Machine-learning estimates, not calculations

ML-estimated HSE06 predicts that a complex of a V_Hf vacancy and an extra, interstitial N atom in monoclinic HfO2 has a pair binding energy (v_Hf(-4) + N_i(-3) → v_Hf–N_i(-7)) of -1.14 eV.